Estimated by a model fitted to DFT

estimated r2SCAN+rVV10 run on rhombohedral Y2C(10-14)/C49 ZrSi2(010) junction finished: work of separation = 3.34 J/m²
estimated r2SCAN+rVV10 run on rutile-type RuO2(100)/hexagonal Co(0001) junction finished: work of separation = 3.06 J/m²
estimated r2SCAN+rVV10 run on Be(0001) deposited on OsB2(110) (remark: this method has passed no lab check, and failed one on pairs that react) finished: work of separation = 3.9 J/m²
estimated r2SCAN+rVV10 run on Pm-3m TbHg(100) on F-43m InAs(110) (remark: this method failed a lab check: work of separation) finished: work of separation = 2.27 J/m²
estimated r2SCAN+rVV10 run on W(110) deposited on BaO-terminated BaSnO3(001) (remark: this method failed a lab check: a work of adhesion's change between two substrates) finished: work of separation = 1.22 J/m²
estimated r2SCAN+rVV10 run on cubic Si(100)/cubic LaAlO3(100) junction finished: work of separation = 2.4 J/m²
estimated r2SCAN+rVV10 run on cubic CoGa(110)/cubic LuMg(100) junction finished: work of separation = 3.2 J/m²
estimated r2SCAN+rVV10 run on P-31m BaSb2O6(11-20) on P42/m La2Pd2O5(110) finished: work of separation = 1.44 J/m²
estimated r2SCAN+rVV10 run on Co(0001) on W-ended W2B(001) (CuAl2 structure) (remark: this method has passed no lab check, and failed one on pairs that react) finished: work of separation = 5.61 J/m²
estimated r2SCAN+rVV10 run on hexagonal ZrNi3(10-11)/rhombohedral RbLuO2(10-14) junction (remark: this method failed a lab check: work of separation) finished: work of separation = 1.14 J/m²
estimated r2SCAN+rVV10 run on cubic LaS(100)/cubic PbF2(111) junction (remark: this method failed a lab check: work of separation) finished: work of separation = 0.97 J/m²
estimated r2SCAN+rVV10 run on P-3m1 Nd2O2Se(0001) on P-421m BaS3(101) finished: work of separation = 0.73 J/m²
estimated r2SCAN+rVV10 run on orthorhombic Ru4Si3(001)/tetragonal Cr5B3(001) junction finished: work of separation = 5.29 J/m²
estimated r2SCAN+rVV10 run on tetragonal PdHg(110)/cubic LaZn(110) junction finished: work of separation = 2.15 J/m²
estimated r2SCAN+rVV10 run on Cu(001) deposited on B-terminated MgB2(0001) (remark: this method has passed no lab check, and failed one on pairs that react) finished: work of separation = 4.16 J/m²
estimated r2SCAN+rVV10 run on Fm-3m ScSb(100) on P42/nmc HfO2(001) (remark: this method failed a lab check: work of separation) finished: work of separation = 0.61 J/m²
estimated r2SCAN+rVV10 run on cubic LaPt2(111)/α-Al(111) junction finished: work of separation = 2.94 J/m²
estimated r2SCAN+rVV10 run on Bi(0001) deposited on MoO2(010) (remark: this method has passed no lab check, and failed one on pairs that react) finished: work of separation = 0.44 J/m²
estimated r2SCAN+rVV10 run on cubic GaAs(110)/tetragonal Bi2O2Te(103) junction finished: work of separation = 0.66 J/m²
estimated r2SCAN+rVV10 run on R-3c AlF3(0001) on Pnma SnSe(100) finished: work of separation = 0.21 J/m²
estimated r2SCAN+rVV10 run on NaCl-type ThP(100)/hexagonal perovskite Ba5Ta4O15(0001) junction (remark: this method failed a lab check: work of separation) finished: work of separation = 0.62 J/m²
estimated r2SCAN+rVV10 run on P21/c Co2Al9(101) on Pnnm FeAs2(001) (remark: this method failed a lab check: work of separation) finished: work of separation = 2.75 J/m²
estimated r2SCAN+rVV10 run on tetragonal ZnGa2Se4(001)/cubic YN(100) junction finished: work of separation = 1.43 J/m²
estimated r2SCAN+rVV10 run on P4/mmm FePd(001) on P63/mcm Sc5Ge3(0001) finished: work of separation = 3.28 J/m²
estimated r2SCAN+rVV10 run on hexagonal NbAu2(11-20)/tetragonal MoB(001) junction finished: work of separation = 3.96 J/m²
estimated r2SCAN+rVV10 run on B2 YbIn(110)/hexagonal Pd2Ge(10-10) junction finished: work of separation = 2.73 J/m²
estimated r2SCAN+rVV10 run on I4/mcm Mo5Si3(110) on Fm-3m NaH(100) (remark: this method failed a lab check: work of separation) finished: work of separation = 1.33 J/m²
estimated r2SCAN+rVV10 run on orthorhombic TiGe2(111)/α-Al(100) junction finished: work of separation = 1.67 J/m²
estimated r2SCAN+rVV10 run on hexagonal BeO(10-10)/β-Mg2Si(110) junction finished: work of separation = 1.31 J/m²
estimated r2SCAN+rVV10 run on CrB-type TaB(010)/cubic Co2MnSi(111) junction finished: work of separation = 5.45 J/m²
estimated r2SCAN+rVV10 run on orthorhombic IrSi(010)/rhombohedral SbI3(0001) junction (remark: this method failed a lab check: work of separation) finished: work of separation = 0.59 J/m²
estimated r2SCAN+rVV10 run on tetragonal Sn(110)/bcc Cs(110) junction finished: work of separation = 0.85 J/m²